# Surrogate-model predictions for materials that may not exist (not calculations)

We ran ML-r2SCAN with HSE06 band edges on Ni2In on 6H-SiC(0001) (remark: this method failed a lab check) and found that its n-type SBH is 1.1 eV.

When a carbon(0001) [P6₃/mmc]/strontium nitride bromide (101̄4) [R3̄m] stack is calculated with ML-r2SCAN+rVV10 (remark: this method failed a lab check), the interfacial work of separation is 0.4 J m-2.